| Crystal | Space group | Case | Functional | Remark | Result |
|---|---|---|---|---|---|
| orthorhombic Tb2MgS4 | Pca2_1 | - | ML-r2SCAN+rVV10 | 4f levels left out | estimated bandgap 1.6 eV |
| amorphous Nb0.57Al0.43Ox | - | - | ML-r2SCAN with HSE06's shift | a learned potential made the glass; this method failed a lab check | estimated Tauc gap 4.3 eV |
| β-In0.25Ga1.75O3/β-Al0.25In0.25Ga1.5O3 grown on β-Al1.25In0.5Ga0.25O3(001) | - | - | an ML model of a dielectric-dependent hybrid + spin-orbit coupling | this method failed a lab check | conduction band offset (second layer relative to the first layer) 0.2 eV |
| Bi2Se3 monolayer on a Ti2CCl2 electrode | - | - | ML-r2SCAN+rVV10 with HSE06 band edges | this method failed a lab check | electron Schottky barrier -0.6 eV |
| Ba3Pd2Au | P-4m2 | - | ML-DFT-r2SCAN | - | plasma frequency 3.1 eV |
| cubic Pb2NiTeO6 | Fm-3m | - | ML-DFT-r2SCAN | - | r2SCAN high-frequency relative permittivity 5.8 |
| BiAlGeO5 | C2/c | (11-3) surface | ML-r2SCAN+D4 | - | ionization energy 6.7 eV |
| tetragonal Ba2RhZn4 | I4/mmm | - | ML-DFT-r2SCAN | - | plasma frequency 3.0 eV |